Estimates for ideal, clean interfaces

We ran estimated r²SCAN+rVV10 on a film of Tl(0001) on LiTaO3(11−20) (lithium niobate structure) (remark: this method failed a lab check: a work of adhesion's change between two substrates) and found that its work of separation is 0.47 J/m².

When Li(100) on CoSn(0001) is calculated with estimated r²SCAN+rVV10, the work of separation is 1.99 J/m².

We ran estimated r²SCAN+rVV10 on LaGa2(10-12) on NbIr(110) and found that its work of separation is 3.09 J/m².

When Cmcm NbB(111) on Fm-3m Pt(111) is calculated with estimated r²SCAN+rVV10, the work of separation is 4.98 J/m².

We ran estimated r²SCAN+rVV10 on Th(111) on TaP(101) and found that its work of separation is 3.56 J/m².

We ran estimated r²SCAN+rVV10 on F-43m ZnTe(100) on Pa-3 RuSe2(100) and found that its work of separation is 0.99 J/m².

When Ti5Al2C3(0001) on AlTi4N3(0001) is calculated with estimated r²SCAN+rVV10, the work of separation is 4.96 J/m².

When Pt6Si5(001) on Co2Al9(101) is calculated with estimated r²SCAN+rVV10, the work of separation is 3.38 J/m².

We ran estimated r²SCAN+rVV10 on YIr2(100) on In(001) and found that its work of separation is 2.65 J/m².

When CrB(010) on rhombohedral BaTiO3(11-20) is calculated with estimated r²SCAN+rVV10 (remark: this method failed a lab check: work of separation), the work of separation is 1.48 J/m².

We ran estimated r²SCAN+rVV10 on Im-3m Cr(110) on I-42m Cu2HgSiTe4(110) (remark: this method failed a lab check: work of separation) and found that its work of separation is 2.13 J/m².

When TbZn(110) on CuGaSe2(101) is calculated with estimated r²SCAN+rVV10 (remark: this method failed a lab check: work of separation), the work of separation is 2 J/m².